Neural-network predictions (not first-principles results).

ML-r²SCAN+rVV10 run on Be14PaPo7Se7S3 (Pnma, orthorhombic), temperature: 300 finished: isotropic average of the lattice thermal conductivity tensor at room temperature without isotopic disorder (phonon Boltzmann equation, r2SCAN meta-GGA) = 7.0 W/(m K)